Learned estimates of DFT results (not calculations):

When largely disordered Sr3Ir on amorphous ZrO2 is calculated with ML-r2SCAN meta-GGA (remark: a learned potential made the glass), the unrelaxed work of separation is 3.27 J/m².
We ran ML-r2SCAN meta-GGA on amorphous hafnium silicate with a crystalline Nb₃HfC₄ overlayer, with 7 interfacial O atoms per nm² (remark: a learned potential made the glass) and found that its unrelaxed work of separation is 1.50 J/m².
We ran ML-r2SCAN meta-GGA on amorphous hafnium silicate with a crystalline Mo₃TiC₄ overlayer (remark: a learned potential made the glass) and found that its unrelaxed work of separation is 0.76 J/m².
When amorphous hafnium oxide with a crystalline MoTiN₂ overlayer is calculated with ML-r2SCAN meta-GGA (remark: a learned potential made the glass), the unrelaxed work of separation is 1.99 J/m².
When amorphous alumina with an Ir₃W overlayer, with 4.5 interfacial O atoms per nm² is calculated with ML-r2SCAN meta-GGA (remark: a learned potential made the glass), the unrelaxed work of separation is 2.02 J/m².
We ran ML-r2SCAN meta-GGA on amorphous hafnium oxide with a SrW overlayer (remark: a learned potential made the glass) and found that its unrelaxed work of separation is 2.47 J/m².
When largely disordered La3Mo on amorphous HfO2 with 7 O/nm² between them is calculated with ML-r2SCAN meta-GGA (remark: a learned potential made the glass), the unrelaxed work of separation is 3.40 J/m².
When amorphous alumina with a crystalline WYC₂ overlayer, with 2 interfacial O atoms per nm² is calculated with ML-r2SCAN meta-GGA (remark: a learned potential made the glass), the unrelaxed work of separation is 3.11 J/m².